# Properties predicted by machine learning for possibly hypothetical materials (not simulated directly)

We ran ML-r2SCAN on the (101) surface plane of NaSrCl3 [#62] and found that its valence band maximum below the vacuum level is 7.18 eV.